Properties predicted by machine learning for real and hypothetical materials (not simulated directly)

## Fm$\bar{3}$m ThN (100)/P2$_1$/c Ag$_2$SiS$_3$ (001) interface
ML-r2SCAN+rVV10 with HSE06 band edges results
remark: this method failed a lab check
n-SBH: 0.31 eV

## Fm$\bar{3}$m Co$_2$MnSi (110)/P$\bar{6}$m2 InSe (0001) interface
ML-r2SCAN+rVV10 with HSE06 band edges results
remark: this method failed a lab check
n-SBH: 0.10 eV

## Fm$\bar{3}$m Al (111)/I$\bar{4}$2m Ag$_2$BaGeS$_4$ (100) interface
ML-r2SCAN+rVV10 with HSE06 band edges results
remark: this method failed a lab check
n-SBH: 0.95 eV

## C2/c Pd$_5$B$_2$ (100)/Pbcn MgNb$_2$O$_6$ (010) interface
ML-r2SCAN+rVV10 with HSE06 band edges results
remark: this method failed a lab check
n-SBH: 1.24 eV

## Pm$\bar{3}$m YPt$_3$ (100)/F$\bar{4}$3m CdS (100) interface
ML-r2SCAN+rVV10 with HSE06 band edges results
remark: this method failed a lab check
n-SBH: 0.59 eV

## Pm-3m PrCd(100) on R-3m SrCN2(11-20), fit 3
ML-r2SCAN+rVV10 with HSE06 band edges results
remark: this method failed a lab check; 4f levels left out
n-SBH: 0.79 eV

## Pm-3m NbRh3(100) on I41/amd BaAg2O2(001)
ML-r2SCAN+rVV10 with HSE06 band edges results
remark: this method failed a lab check
n-SBH: 0.44 eV

## Fm-3m VN(100) on Fm-3m TmN(100)
ML-r2SCAN+rVV10 with HSE06 band edges results
remark: this method failed a lab check; 4f levels left out
n-SBH: -0.04 eV

## Fm$\bar{3}$m Ag (100)/I4/mmm Na$_4$OI$_2$ (001) interface
ML-r2SCAN+rVV10 with HSE06 band edges results
remark: this method failed a lab check
n-SBH: 1.48 eV

## Fm$\bar{3}$m VH$_2$ (110)/P$\bar{3}$m1 HfS$_2$ (0001) interface
ML-r2SCAN+rVV10 with HSE06 band edges results
remark: this method failed a lab check
n-SBH: 0.28 eV

## R32 Ni3Se2(01-12) on P42/mnm CoF2(100)
ML-r2SCAN+rVV10 with HSE06 band edges results
remark: this method failed a lab check
n-SBH: 2.55 eV

## I4/mmm HfH$_2$ (101)/C2/m Al$_2$O$_3$ (100) interface
ML-r2SCAN+rVV10 with HSE06 band edges results
remark: this method failed a lab check
n-SBH: 1.85 eV

## Pm$\bar{3}$n W (110)/P4/nmm SnO (001) interface
ML-r2SCAN+rVV10 with HSE06 band edges results
remark: this method failed a lab check
n-SBH: -0.01 eV

## Fm$\bar{3}$m Au (100)/I4/mmm Sr$_2$IrO$_4$ (001) interface
ML-r2SCAN+rVV10 with HSE06 band edges results
remark: this method failed a lab check
n-SBH: 0.84 eV

## P42/mnm IrO2(110) on P63/mmc Na3P(0001)
ML-r2SCAN+rVV10 with HSE06 band edges results
remark: this method failed a lab check
n-SBH: 0.38 eV

## P$\bar{6}$m2 ZrTe (11$\bar{2}$0)/F$\bar{4}$3m CdSe (110) interface
ML-r2SCAN+rVV10 with HSE06 band edges results
remark: this method failed a lab check
n-SBH: -0.23 eV

## Fd-3m YIr2(111) on Pnma LaYO3(100)
ML-r2SCAN+rVV10 with HSE06 band edges results
remark: this method failed a lab check
n-SBH: 2.53 eV

## Fd-3m YIr2(110) on P21/c XeF3(11-1)
ML-r2SCAN+rVV10 with HSE06 band edges results
remark: this method failed a lab check
n-SBH: 1.24 eV

## Fm$\bar{3}$m TiN (100)/Pnma SrV$_2$O$_6$ (001) interface
ML-r2SCAN+rVV10 with HSE06 band edges results
remark: this method failed a lab check
n-SBH: 0.50 eV

## P63/mmc Zn(0001) on I41/amd GdVO4(110)
ML-r2SCAN+rVV10 with HSE06 band edges results
remark: this method failed a lab check; 4f levels left out
n-SBH: 0.35 eV

## P2$_1$3 RhSi (110)/Pm$\bar{3}$m TlBr (110) interface
ML-r2SCAN+rVV10 with HSE06 band edges results
remark: this method failed a lab check
n-SBH: 0.29 eV

## Pm$\bar{3}$m FeNi$_3$ (111)/C2/c Nb$_2$O$_5$ (100) interface
ML-r2SCAN+rVV10 with HSE06 band edges results
remark: this method failed a lab check
n-SBH: 0.48 eV

## Pnma Co2Si(001) on Fdd2 Au2O3(100)
ML-r2SCAN+rVV10 with HSE06 band edges results
remark: this method failed a lab check
n-SBH: 1.10 eV

## Cmcm ScGe (010)/Fm$\bar{3}$m K$_2$Te (110) interface
ML-r2SCAN+rVV10 with HSE06 band edges results
remark: this method failed a lab check
n-SBH: 0.49 eV